ML estimates (not calculations).

Task: estimate the ML model of a learned potential result for melt-quenched amorphous Ge0.11As0.03Se0.09S0.77.
Answer: mass density 2.40 g/cm3

Q: What does ML-r2SCAN+rVV10 give for the Cu3Au(111)/fluorite-structured CoSi2(111) interface (remark: this method failed a lab check)?
A: The interfacial work of separation is 3.00 J m⁻².

Task: estimate the ML-r2SCAN result for Zr8C3ON4 in #166 (remark: without LO-TO splitting).
Answer: top zone-centre optical mode 619 cm^-1

Task: estimate the ML-r2SCAN result for Zn and Mn on each other's sites in Mn2Zn3 in #213 (charge: 0).
Answer: close anti-site pair energy 0.19 eV

Task: estimate the ML-LDA result for Y5Hf2SiSe7 in #123.
Answer: modulus of rigidity 50 GPa

Task: estimate the ML-r2SCAN+rVV10 with HSE06 band edges result for 1L GeS/Sb(01-12) (remark: this method failed a lab check).
Answer: Schottky barrier to the conduction band 1.14 eV

Q: What does ML-r2SCAN give for Sr3Y3Si4 in Amm2?
A: The intraband plasma frequency is 1.53 eV.

Q: What does ML-HSE06 + spin-orbit coupling give for the GaSb0.0625As0.9375–AlP0.125As0.875 heterointerface on GaAs(001) (remark: this method failed a lab check)?
A: The conduction band offset E_c(AlAs0.875P0.125) − E_c(GaAs0.9375Sb0.0625) is 0.07 eV.

Task: estimate the ML-r2SCAN+rVV10 result for amorphous Mg71Al29 oxide (remark: a learned potential made the glass).
Answer: mass density 2.98 g/cm3

Task: estimate the ML-r2SCAN+rVV10 on a learned potential's paths result for Tl migration by the interstitial mechanism in Tl2ErTe in P4/mmm (path: the easiest).
Answer: activation barrier for hopping 0.09 eV

Q: What does ML-r2SCAN with HSE06 band edges give for a Gd atom occupying a Mg lattice site in cotunnite-type magnesium hydride (remark: further charges may be stable; 4f levels left out)?
A: The (+1/0) donor level above the valence band is 3.97 eV.

Task: estimate the ML-HSE06 result for interstitial Al in ScAlBi3Sb3As2 in C2/c (remark: further charges may be stable).
Answer: (+1/0) donor level above the valence band 0.47 eV